Machine-learning estimates, not calculations

ZrSiO4 (I4_1/amd), interstitial Ge diffusion, zircon-type, charge state -2
functional: estimated DFT (r2SCAN)
migration barrier: 0.71 eV

C (Fd-3m), interstitial Zr diffusion, diamond-cubic, charge state +2
functional: ML-estimated DFT (r2SCAN)
migration barrier: 2.65 eV

ZrO2 (P2_1/c), vacancy-mediated N diffusion on the O sublattice, monoclinic, charge state +3
functional: ML-DFT (r2SCAN)
migration barrier: 1.81 eV

Y2O3 (Ia-3), interstitial Co diffusion, bixbyite, charge state -1
functional: ML-hybrid DFT (HSE06)
migration barrier: 1.17 eV